SrAu2OTe4 (I222) by ML-r²SCAN+rVV10 => Debye temperature 129 K
S4Sb2Se2Sr3 (P2_12_12_1) by ML-r²SCAN and r²SCAN+rVV10 => optical anisotropy Δn 0.215
GaMn2V (Fm-3m) by ML-r2SCAN meta-GGA => bulk resistivity × electron mean free path 13.1 ×10⁻¹⁶ Ω m²
Ag2N7Y3 (R-3m) by ML-r2SCAN meta-GGA => imaginary part of the interband dielectric function at 1.25 eV 10.6
AlGaLa2 (P2_1/m) by ML-r2SCAN meta-GGA => ε2 at 633 nm 20.3
BaMn2P2 (I4/mmm) by ML-PBEsol+U => total infrared intensity 2003 km/mol
Ru7Si6Zr4 (Im-3m) by ML-r2SCAN meta-GGA => mass density 8.01 g cm⁻³
CuHf5Ru4 (P4/mmm) by ML-r2SCAN meta-GGA => ε2 at 633 nm 22.2
Br9Cs3Ho2 (R-3c) by ML-r²SCAN+rVV10 and r²SCAN => average LO phonon energy 13.7 meV
Be4Cl12KNa3 (Pnma) by ML-r²SCAN shifted to the HSE06 gap => long-wavelength index of refraction 1.61
C4H8I2CdN8 (P6_3/mmc) by ML-r²SCAN+rVV10 => Poisson ratio 0.331
Al3Pt4Sr2W (P-4m2) by ML-r2SCAN meta-GGA => bulk-to-shear modulus ratio 3.55
C3Sb3Ti4Zr2 (C2/c) by ML-r2SCAN meta-GGA => estimated band gap including spin-orbit coupling 0.00 eV
C16H16TaO2Ir (P-1) by ML-r²SCAN+rVV10 => estimated smallest valence-to-conduction band separation at the same k-point 2.68 eV
AcCsS2 (R-3m) by ML-r²SCAN+rVV10 and r²SCAN => electron effective mass including polaronic renormalisation 0.88 m0
Mg3PtY3Zn2 (P-62m) by ML-r2SCAN meta-GGA => percentage of solar radiation absorbed by an opaque slab 36.9 %